Rough figures, taken from calculations and perturbed at random

A C_Si substitution next to a F_C substitution in 4H-SiC was studied in approximate HSE06, where its complex binding energy, C_Si(0) + F_C(+1) → C_Si–F_C(+1) equals 1.19 eV.

A lutetium atom occupying a hafnium site paired with a sulfur atom occupying an oxygen site in monoclinic HfO2 was studied in approximate HSE06 (remark: a level of Lu_Hf–S_O may be missing), where its association energy for Lu_Hf(-1) + S_O(+4) → Lu_Hf–S_O(+3) equals 1.24 eV.